Output of a DFT surrogate (not first-principles results)

orthorhombic La2 Pd1 Sc1 [Amm2]; ML-DFT (r2SCAN); RMS Fermi velocity 2.79 ×10⁵ m/s
orthorhombic Cu1 In2 Pd1 Sr1 [Pmmm]; ML-DFT (r2SCAN); hyperbolic spectral bandwidth Δ(ħω) 0.000 eV
tetragonal Ni12 Pd3 Ti1 [P4/mmm]; ML-DFT (r2SCAN); volume 11.6 A^3/atom
gudmundite (FeSbS), arsenic on the sulfur site, optimal growth conditions for forming the defect; ML-r2SCAN with HSE06 band edges (remark: further charges may be stable); formation energy (charge -1, Fermi level at VBM) 0.99 eV